Estimated by a model fitted to DFT

R-3m HgIn(10-14) on Fm-3m Al(110) / estimated r2SCAN+rVV10 / interface separation energy: 1.32 J/m^2
B-terminated HfB₂(0001)–CuPd(110) interface / estimated r2SCAN+rVV10 (remark: this method has passed no lab check, and failed one on pairs that react) / work of interfacial separation per unit area: 4.11 J/m^2
Ti₂InN(0001) (P6₃/mmc)/GeSe(100) (Pnma) interface / estimated r2SCAN+rVV10 (remark: this method failed a lab check: work of separation) / interface separation energy: 2.95 J/m^2
P63/mmc Cr2AlC(0001) on Pmmn TaNi3(001) / estimated r2SCAN+rVV10 / interface separation energy: 5.27 J/m^2
MgSe(100) (Fm3̄m)/InSbS₃(001) (Pnma) interface / estimated r2SCAN+rVV10 / interface separation energy: 0.35 J/m^2
P6/mmm TaB2(0001) on I4/mmm WSi2(001) / estimated r2SCAN+rVV10 / interface separation energy: 4.78 J/m^2
Ta(110) (Im3̄m)/SrZn₂P₂(0001) (P3̄m1) interface / estimated r2SCAN+rVV10 (remark: this method failed a lab check: work of separation) / interface separation energy: 2.5 J/m^2
ScB₂(112̄0) (P6/mmm)/BaI₂(001) (Pnma) interface / estimated r2SCAN+rVV10 (remark: this method failed a lab check: work of separation) / interface separation energy: 0.67 J/m^2
WSi₂(001) (I4/mmm)/In(001) (I4/mmm) interface / estimated r2SCAN+rVV10 / interface separation energy: 1.66 J/m^2
ScGe(010) (Cmcm)/NdGa₂(101̄1) (P6/mmm) interface / estimated r2SCAN+rVV10 / interface separation energy: 1.87 J/m^2
NiSi(210)–Pt(001) interface / estimated r2SCAN+rVV10 (remark: this method has passed no lab check, and failed one on pairs that react) / work of interfacial separation per unit area: 4.2 J/m^2
R-3m CdCl2(0001) on R-3m Ba2NF(0001) / estimated r2SCAN+rVV10 / interface separation energy: 0.58 J/m^2